Surrogate-model predictions

With ML-HSE06, we obtain for migration of interstitial calcium in Sc2O3 (Ia-3) (bixbyite, charge +2) a migration barrier of 1.8 eV. Calculations on S on interstitial sites [0] in GaP (F-43m) (zinc-blende) with ML-estimated r2SCAN yield a rate-limiting migration barrier of 1.01 eV. With surrogate HSE06, we obtain for Sc migration by the interstitial mechanism in Si3N4 (P63/m) (β-phase, charge +1) a hopping barrier for long-range diffusion of 0.4 eV. With ML-predicted r2SCAN, we obtain for the +2 state of Zr_i in YOF (rhombohedral) a rate-limiting migration barrier of 1.87 eV.